## AgBaTeF (#129), Sr<sub>Ag</sub> defect
ML-r²SCAN+rVV10 with HSE06 band edges results
remark: further charges may be stable
transition level ε(0/1−) measured from the VBM: 2.3 eV

## CoHf<sub>3</sub>O<sub>8</sub> (#1), v<sub>Co</sub> defect
ML-DFT-HSE06 results
remark: further charges may be stable
transition level ε(0/1−) measured from the VBM: 1.2 eV

## Mg<sub>3</sub>BN<sub>3</sub> (#123), Al<sub>Mg</sub> defect
ML-DFT-HSE06 results
remark: further charges may be stable
transition level ε(0/1−) measured from the VBM: 1.4 eV

## orthorhombic InLiSe<sub>2</sub>, N<sub>Se</sub> defect
ML-DFT-HSE06 results
remark: further charges may be stable
transition level ε(0/1−) measured from the VBM: 0.9 eV

## FrGdO2 (P63/mmc), Ca on Fr's site
ML-DFT-HSE06 results
remark: further charges may be stable
transition level ε(0/1−) measured from the VBM: 4.0 eV

## Rb3AcV2O8 (P-3m1), Rb on Ac's site
ML-r²SCAN with HSE06 band edges results
remark: further charges may be stable
transition level ε(0/1−) measured from the VBM: 1.5 eV

## ordered CdTe<sub>0.5</sub>Se<sub>0.5</sub> (#115), N<sub>Te</sub> defect
ML-r²SCAN+rVV10 with HSE06 band edges results
remark: further charges may be stable
transition level ε(0/1−) measured from the VBM: 0.0 eV

## ZnSiAsP (#24), Nb<sub>Si</sub> defect
ML-r²SCAN with HSE06 band edges results
remark: further charges may be stable
transition level ε(0/1−) measured from the VBM: 1.4 eV

## GeSe (#62), Al<sub>Ge</sub> defect
ML-DD-RSH-CAM results
remark: further charges may be stable
transition level ε(0/1−) measured from the VBM: 0.9 eV

## Sr<sub>2</sub>KGeF<sub>9</sub> (#221), v<sub>F</sub> defect
ML-DD-RSH-CAM results
remark: further charges may be stable
transition level ε(0/1−) measured from the VBM: 9.3 eV

## Al<sub>2</sub>GaCuS<sub>5</sub> (#5), Ni<sub>Al</sub> defect
ML-DD-RSH-CAM results
remark: further charges may be stable
transition level ε(0/1−) measured from the VBM: 1.2 eV

## GaLa<sub>2</sub>N<sub>3</sub> (#15), Mg<sub>Ga</sub> defect
ML-r²SCAN with HSE06 band edges results
remark: further charges may be stable
transition level ε(0/1−) measured from the VBM: 0.2 eV

## Mo<sub>2</sub>Zn<sub>3</sub>O<sub>9</sub> (#11), H<sub>i</sub> defect
ML-DD-RSH-CAM results
remark: further charges may be stable
transition level ε(0/1−) measured from the VBM: 5.6 eV

## RuP<sub>3</sub> (#2), Ge<sub>P</sub> defect
ML-r²SCAN with HSE06 band edges results
remark: further charges may be stable
transition level ε(0/1−) measured from the VBM: 0.2 eV

## ThCaTl<sub>2</sub>Se<sub>4</sub> (#10), N<sub>Se</sub> defect
ML-DD-RSH-CAM results
remark: further charges may be stable
transition level ε(0/1−) measured from the VBM: 0.0 eV

## GeSe2 (P21/c), Ge vacancy
ML-r²SCAN+rVV10 with HSE06 band edges results
remark: further charges may be stable
transition level ε(0/1−) measured from the VBM: 1.7 eV

## Rb2KSbS4 (P6_3/mmc, no. 194), sodium incorporated on the potassium sublattice
ML-DD-RSH-CAM results
remark: further charges may be stable
transition level ε(0/1−) measured from the VBM: 3.8 eV

## Cu2MgSiSe2S2 (Fmm2), Ru on Mg's site
ML-r²SCAN with HSE06 band edges results
remark: further charges may be stable
transition level ε(0/1−) measured from the VBM: 1.5 eV

## SrGd2(SeO3)4 (P-1), Sr on Gd's site
ML-r²SCAN with HSE06 band edges results
remark: further charges may be stable
transition level ε(0/1−) measured from the VBM: 1.2 eV

## AgScCaSe<sub>3</sub> (#11), Ca<sub>Sc</sub> defect
ML-DFT-HSE06 results
remark: further charges may be stable
transition level ε(0/1−) measured from the VBM: 0.0 eV

## Sn<sub>2</sub>RuNiNb<sub>2</sub> (#122), Fe<sub>Sn</sub> defect
ML-DFT-HSE06 results
remark: further charges may be stable
transition level ε(0/1−) measured from the VBM: 0.2 eV

## Zn<sub>4</sub>CaSe<sub>5</sub> (#156), Li<sub>Ca</sub> defect
ML-r²SCAN with HSE06 band edges results
remark: further charges may be stable
transition level ε(0/1−) measured from the VBM: 0.4 eV

## GaPt<sub>2</sub>Zr<sub>2</sub>Sb (#122), O<sub>Sb</sub> defect
ML-r²SCAN with HSE06 band edges results
remark: further charges may be stable
transition level ε(0/1−) measured from the VBM: 0.6 eV

## IrTe<sub>6</sub>Br<sub>3</sub> (#167), B<sub>Br</sub> defect
ML-r²SCAN+rVV10 with HSE06 band edges results
remark: further charges may be stable
transition level ε(0/1−) measured from the VBM: 0.9 eV

## RbIF<sub>4</sub> (#140), v<sub>Rb</sub> defect
ML-DFT-HSE06 results
remark: further charges may be stable
transition level ε(0/1−) measured from the VBM: 1.1 eV

## SiSb<sub>2</sub>Os<sub>2</sub>Pb<sub>2</sub>S<sub>6</sub> (#14), P<sub>S</sub> defect
ML-r²SCAN+rVV10 with HSE06 band edges results
remark: further charges may be stable
transition level ε(0/1−) measured from the VBM: 0.0 eV

## tetragonal WCaO<sub>4</sub>, Li<sub>Ca</sub> defect
ML-r²SCAN with HSE06 band edges results
remark: further charges may be stable
transition level ε(0/1−) measured from the VBM: 1.0 eV

## SnAl<sub>2</sub>MgAs<sub>4</sub> (#121), Fe<sub>Sn</sub> defect
ML-DFT-HSE06 results
remark: further charges may be stable
transition level ε(0/1−) measured from the VBM: 0.2 eV

## ZnSb (#61), Sr<sub>Sb</sub> defect
ML-r²SCAN with HSE06 band edges results
remark: further charges may be stable
transition level ε(0/1−) measured from the VBM: 0.0 eV

## BeGeAs<sub>2</sub> (#122), Ni<sub>Ge</sub> defect
ML-DFT-HSE06 results
remark: further charges may be stable
transition level ε(0/1−) measured from the VBM: 0.2 eV

## Sr<sub>3</sub>P<sub>4</sub> (#43), Ge<sub>P</sub> defect
ML-r²SCAN+rVV10 with HSE06 band edges results
remark: further charges may be stable
transition level ε(0/1−) measured from the VBM: 0.8 eV

## SnSr<sub>2</sub>O<sub>4</sub> (#64), In<sub>Sn</sub> defect
ML-r²SCAN with HSE06 band edges results
remark: further charges may be stable
transition level ε(0/1−) measured from the VBM: 1.3 eV